compound	method	result
Ca₃BiN(110) [Pm3̄m]/GaBO₃(101̄1) [R3̄c] heterostructure	ML-r2SCAN+rVV10 with HSE06 band edges	valence band offset of Ca₃BiN with respect to GaBO₃ 5.25 eV
P-4m2 AlGaAs2(112) [zincblende (110)] on Fm-3m HfO2(110)	ML-r2SCAN+rVV10 with HSE06 band edges	valence band offset of AlGaAs₂ with respect to HfO₂ 3.58 eV
ZnAl₂S₄(110) [Fd3̄m]/CrSBr(001) [Pmmn] heterostructure	ML-r2SCAN+rVV10 with HSE06 band edges	valence band offset of ZnAl₂S₄ with respect to CrSBr -0.17 eV
RbF(100) [Fm3̄m]/MoTe₂(0001) [P6₃/mmc] heterostructure	ML-r2SCAN+rVV10 with HSE06 band edges	valence band offset of RbF with respect to MoTe₂ -2.63 eV
GeSb₂Te₄(0001) [R3̄m]/HfO₂(111) [Fm3̄m] heterostructure	ML-r2SCAN+rVV10 with HSE06 band edges	valence band offset of GeSb₂Te₄ with respect to HfO₂ 3.19 eV
CaS(100) [Fm3̄m]/ZnO(112̄0) [P6₃mc] heterostructure, fit 3	ML-r2SCAN+rVV10 with HSE06 band edges	valence band offset of CaS with respect to ZnO 0.81 eV
Fm-3m PbF2(111) on Pnnm InS(010)	ML-r2SCAN+rVV10 with HSE06 band edges	valence band offset of PbF₂ with respect to InS -2.18 eV
Bi₂Se₃O₁₀(111̄) [C2/c]/HfO₂(110) [Fm3̄m] heterostructure	ML-r2SCAN+rVV10 with HSE06 band edges	valence band offset of Bi₂Se₃O₁₀ with respect to HfO₂ -0.46 eV
LaOCl(001) [P4/nmm]/As₂Se₃(010) [P2₁/c] heterostructure	ML-r2SCAN+rVV10 with HSE06 band edges	valence band offset of LaOCl with respect to As₂Se₃ -2.17 eV
CaSb₂O₆(112̄0) [P3̄1m]/ZnTe(110) [F4̄3m] heterostructure	ML-r2SCAN+rVV10 with HSE06 band edges	valence band offset of CaSb₂O₆ with respect to ZnTe -3.40 eV
TiO₂(112) [I4₁/amd]/Sr₂ZnN₂(001) [I4/mmm] heterostructure	ML-r2SCAN+rVV10 with HSE06 band edges	valence band offset of TiO₂ with respect to Sr₂ZnN₂ -3.05 eV
AlN(101̄0) [P6₃mc]/La₂GeI₂(0001) [R3̄m] heterostructure	ML-r2SCAN+rVV10 with HSE06 band edges	valence band offset of AlN with respect to La₂GeI₂ -1.45 eV